Rough figures, taken from calculations and perturbed at random

approximate hybrid DFT (HSE06) predicts that In on Hf's site next to S on O's site in monoclinic HfO2 (P21/c) (remark: a level of In_Hf–S_O may be missing) has a transition level above valence band (+1/-1) of 2.31 eV.

approximate hybrid DFT (HSE06) gives Al on Y's site next to Zr on Y's site in cubic Y2O3 (Ia-3) a transition level above valence band (+2/+1) of 0.56 eV.